Neural-network predictions.

When melt-quenched amorphous C35H58Ta7 (ρ = 2.194 g/cm³) is calculated with ML-r2SCAN+rVV10 (remark: a learned potential made the glass), the Young's modulus is 191 GPa.
When a-B26Mo24Zr50 is calculated with ML-r²SCAN (remark: a learned potential made the glass), the formation energy is -0.12 eV/atom.
When HfTe2/monolayer WSSe (S side down) is calculated with ML-r2SCAN+rVV10 with HSE06 band edges (remark: this method failed a lab check), the electron barrier is 0.84 eV.
We ran ML-r²SCAN on amorphous As93Sc7 oxynitride with 37% N (remark: a learned potential made the glass) and found that its formation energy is -1.30 eV/atom.
When Pr5Hg3 (C2/c) is calculated with ML-r²SCAN, the phonon-limited resistivity at 300 K is 229 μΩ cm.
We ran ML-HSE06 on a substitutional Se impurity at the Si site (SeSi) in ZnSiAsP (I212121) (remark: further charges may be stable) and found that its transition level above valence band (0/-1) is 1.74 eV.
We ran ML-r2SCAN+rVV10 on Cmcm Nb2B3(010) on P63/mmc Mg(0001) (remark: this method failed a lab check) and found that its work of separation is 2.52 J/m².
When YIrAl (Pbcm) is calculated with ML-r²SCAN, the plasma frequency is 3.19 eV.
When BL ReSeS is calculated with ML-r2SCAN+rVV10 (remark: this method failed a lab check), the work of separation is 0.333 J/m².
We ran ML-r²SCAN on Ag14ZnAu (P-3) and found that its plasma frequency is 7.49 eV.
We ran an ML model of a dielectric-dependent hybrid + SOC on the β-Al1.25In0.5Ga0.25O3/β-Al0.5Ga1.5O3 heterojunction, pseudomorphic on β-Al0.25Ga1.75O3(010) (remark: this method failed a lab check) and found that its electron barrier from the first layer into the second is 0.12 eV.
When melt-quenched amorphous In2O3-HfO2-ZnO (34.8 mol% HfO2 and 13.6 mol% ZnO, balance In2O3) is calculated with ML-r2SCAN+rVV10 (remark: a learned potential made the glass), the formation energy is -2.26 eV/atom.
We ran ML-r2SCAN+rVV10 with HSE06 band edges on a film of PbI2(0001) [4H polytype] on Cu2ZnSnS4(100) and found that its valence offset (film less substrate) is -0.01 eV.
When melt-quenched amorphous Zr0.88Te0.12O2 is calculated with ML-r2SCAN+rVV10 (remark: a learned potential made the glass), the Young's modulus is 122 GPa.
When Ba2Sr3Bi15Br15O20 (P63/m) is calculated with ML-r2SCAN+rVV10, the mean electron effective mass is 0.63 m_e.
We ran ML-r2SCAN with HSE06 band edges on a Mg antisite on the Sb site (MgSb) in MgSb2 (I4122) (defect formation energy minimized over growth conditions) (remark: further charges may be stable) and found that its formation energy with Fermi level in mid gap is 1.75 eV.
When TlVF(AsF4) (P212121) is calculated with ML-r2SCAN+U, the hole mass is 17.3 m_e.
We ran ML-r²SCAN on W3Al7Ge2 (C2/m) and found that its shear modulus is 107 GPa.
When P21/c SrNb2O6(010) on Fd-3m Ge(110), fit 3 is calculated with ML-r2SCAN+rVV10 with HSE06 band edges, the valence offset (film less substrate) is -4.18 eV.
When the Ba0.5Ca0.5SnO3/KTa0.25Nb0.75O3 heterojunction, pseudomorphic on KNbO3(001) is calculated with an ML model of a dielectric-dependent hybrid + SOC (remark: this method failed a lab check), the hole barrier from the first layer into the second is -0.59 eV.
We ran ML-r²SCAN on LaMg2 (Fd-3m) and found that its estimated band gap is 0.00 eV.
We ran ML-r²SCAN on AgPd2F5 (C2/m) (at 300 K) and found that its isotopically pure lattice thermal conductivity is 1.40 W/(m K).
When alpha-Bi2Sn2O7(22-3) (Cc) (from the bulk band edges) is calculated with ML-HSE06, the ionization energy is 7.21 eV.
When TlBa2InO5(211) (Ima2) is calculated with ML-r²SCAN, the surface energy is 0.92 J/m2.